Machine-learning estimates, not calculations

At the surrogate r2SCAN+rVV10 level, the I4/mmm WSi₂ (110)/P4₂/mnm CoGa₃ (111) interface shows a separation work of 2.59 J m⁻². At the surrogate r2SCAN+rVV10 level, the P6/mmm VB₂ (10-11)/Fm-3m Ni (110) interface shows a separation work of 4.02 J m⁻². According to surrogate r2SCAN+rVV10, P-3m1 Sb2Te(0001) on Pnma MoO3(100) (remark: this method failed a lab check: work of separation) has a separation work of 0.36 J m⁻². According to surrogate r2SCAN+rVV10, the Sb (0001)–MoSi-terminated Mo₃Si (001) interface (remark: this method has passed no lab check, and failed one on pairs that react) has an ideal work of separation (W_sep) of 1.52 J m⁻². At the surrogate r2SCAN+rVV10 level, the P4₂/mnm RuO₂ (101)/R-3m Sb (0001) interface shows a separation work of 0.66 J m⁻². According to surrogate r2SCAN+rVV10, I4/mcm Fe2B(001) on Pm-3m PdCu3(100) has a separation work of 4.37 J m⁻². According to surrogate r2SCAN+rVV10, the P-3m1 Rb₂PtC₂ (10-10)/Fm-3m NaCl (110) interface has a separation work of 0.37 J m⁻². At the surrogate r2SCAN+rVV10 level, the Fm-3m Pd (100)/Pmmn RuB₂ (110) interface shows a separation work of 4.42 J m⁻².